# Learned estimates of DFT results for known or invented materials

According to ML-r2SCAN+rVV10 with HSE06 band edges, MgF$_2$ (110) grown on tetragonal ZrO$_2$ (100), coincidence cell 2 has a valence offset (film less substrate) of -2.9 eV.
At the ML-r2SCAN+rVV10 level, P63/mmc Nb2AlC(0001) on Pm-3m ThTe(110) (remark: this method failed a lab check) shows a work of separation of 2.7 J/m².
At the ML-HSE06 with spin–orbit coupling level, the interface of Zn$_{0.25}$Cd$_{0.75}$Se with CdS$_{0.6875}$Se$_{0.3125}$, pseudomorphic on CdS$_{0.6875}$Se$_{0.3125}$(110) (remark: this method failed a lab check) shows an electron barrier from the first layer into the second of -0.1 eV.
According to ML-DFT (r2SCAN), Co$_4$FeRh$_3$ (P$\bar{6}$m2) has a bulk modulus of 214 GPa.
According to ML-DFT (r2SCAN), a (1 5 1)-oriented MgNbTi$_2$ surface (Cmcm) has a work function of 3.9 eV.
At the ML model of a dielectric-dependent hybrid with spin–orbit coupling level, BiSc0.5In0.5O3/BiAl0.5Lu0.5O3 on GdScO3(001) (remark: this method failed a lab check) shows an electron barrier from the first layer into the second of -0.3 eV.
At the ML-DFT (r2SCAN) level, an isolated Bi impurity in manganese metal (I$\bar{4}$3m) shows a heat of solution from its element of 0.7 eV.
At the ML-r2SCAN+rVV10 level, a film of Cu (001) on Ti$_2$N (101) (remark: this method failed a lab check) shows a work of separation of 2.9 J/m².